Estimates, from a fitted model

Each compound, then its ML-estimated heat conductivity [W/(m K)]
Li2YAlS2O10 | 2.11
manganese zinc oxide (Mn0.8Zn0.2O) (Fm-3m, no. 225) | 5.4
TmTi4Al8 | 21.3
Ge2FeTeS4 | 1.68
calcium iron gadolinium oxide (Ca4Fe3GdO10) | 3.44
cesium rubidium silver telluride (Cs0.2Rb0.8Ag5Te3) | 0.180
potassium beryllium antimonide (KBeSb) | 8.6
calcium erbium aluminum sulfide (Ca4ErAl3S10) | 1.12
Zr4P2Y | 10.7
MgZn2S3 | 5.7
calcium aluminum phosphide (Ca3AlP3) | 2.54
K3SbI6 | 0.389
BaCoSnAs3O12 | 2.21
Sc2Ge2O7 (scandium digermanate) (C2/m, no. 12) | 7.8
gadolinium copper antimonide (GdCuSb2) | 18.5
Al4Ba4Se12Sn | 0.63
AsH8N4Cl | 1.74
yttrium cadmium phosphide (YCdP) | 4.66
Tl3SiAgS4 | 0.324
sodium dysprosium selenide (NaDySe2) | 2.61
TiNbSn intermetallic | 7.1
Eu2GeP2 | 1.98
cesium silver sulfide (CsAg5S3) | 0.228
Cs3Er2I6Cl3 | 0.418